These calculated values have been blurred a little, so none is exact.

Property: valence band offset ΔE<sub>v</sub> (positive if lower in the second layer); system: Al0.8125Ga0.1875As0.625P0.375/Ge on Ge(110); approximate HSE06 + SOC value: -1.35 eV.
With the approximate HSE06 hybrid DFT functional, the complex binding energy (energy cost of separating the pair) for (F<sub>O</sub>-H<sub>i</sub>) (q = +2) from F<sub>O</sub> (q = +1) + H<sub>i</sub> (q = +1) for the F<sub>O</sub>-H<sub>i</sub> associate in theta-Al<sub>2</sub>O<sub>3</sub> (C2/m) works out to about -0.5 eV.
Entry for interstitial lithium at the interface of germanium grown on (001)-oriented Si<sub>0.25</sub>Ge<sub>0.75</sub> (areal density 0.79 × 10¹⁴ cm⁻²) (remark: the alloy is an ordered stand-in): approximate r2SCAN meta-GGA interface segregation energy with respect to a bulk-like site in Si<sub>0.25</sub>Ge<sub>0.75</sub> = 0.06 eV.
Approximate r²SCAN+rVV10 puts the work per unit area to separate the interface into two free surfaces for Im-3m Ta(110) on Fd-3m MgAl2O4(110) (remark: this method failed a lab check: work of separation) at about 2.0 J/m².
In the approximate PBE0 description of La on Hf's site next to Sn on Hf's site in monoclinic HfO2 (P21/c), the complex binding energy (energy cost of separating the pair) for (La<sub>Hf</sub>-Sn<sub>Hf</sub>) (q = -1) from La<sub>Hf</sub> (q = -1) + Sn<sub>Hf</sub> (q = 0) is 0.23 eV.
For a film of C2/c BiVO<sub>4</sub>(010) on R-3m Bi<sub>2</sub>Te<sub>2</sub>S(0001), approximate r²SCAN+rVV10 gives the work per unit area to separate the interface into two free surfaces as 0.3 J/m².
Property: relative energy when substituting for Ge in the first Ge atomic layer (main interface site = 0); system: In in place of Ge or Si at the interface of Ge on Si(111) (1.95×10¹⁴ per cm²); approximate HSE06 hybrid DFT value: about 0.08 eV.
In the approximate r2SCAN meta-GGA description of the Mg<sub>Al</sub>-V<sub>N</sub> associate in AlN, the transition level ε(1+/0) measured from the VBM is about 0.81 eV.
If approximate r2SCAN meta-GGA is used for migration of the N<sub>As</sub>–V<sub>As</sub> pair in AsGa (singly negative) (remark: The lowest form's or the saddle's largest moves, in the smaller cell and then in HSE06, add up to over 0.8 Å, so HSE06's value is less sure), the resulting highest TS energy among impurity hops is about 1.90 eV.
The predicted complex binding energy (energy cost of separating the pair) for neutral defects for P on Si's site next to interstitial O in alpha-quartz SiO2 (P3221), using approximate HSE06 hybrid DFT, is about 3.11 eV.
The migration barrier in the (0 0 1) plane for S<sub>i</sub> migration in GaN (net charge 0), according to approximate HSE06 hybrid DFT, is 1.1 eV.
The table lists the approximate r2SCAN meta-GGA activation energy of diffusion for Ga migration by the vacancy mechanism in Co (P63/mmc, hcp, on Co's site, paired with a vacancy of Co) as about 2.6 eV.
Approximate r²SCAN+rVV10 with HSE06 band edges predicts the valence band offset ΔE<sub>v</sub> (positive if lower in the top layer) for MgBr2 on HfS2 (remark: this method failed a lab check: barrier for holes) to be 0.96 eV.
The approximate r²SCAN+rVV10 with HSE06 band edges functional places the valence band offset ΔE<sub>v</sub> (positive if lower in the substrate) for P2/c ScNbO<sub>4</sub>(11-1)/P2<sub>1</sub>/c HfO<sub>2</sub>(11-1) at -0.91 eV.
Using approximate r²SCAN (VASP, unrelaxed, k points: 4), we find that the shift in the Schottky barrier for electrons for the P-for-Si substitution at plane 3, site 4 (4-fold coordinated by Si) in a-Ti<sub>0.50</sub>Si<sub>0.50</sub>-on-Si contact sample 14 is -0.3 eV.
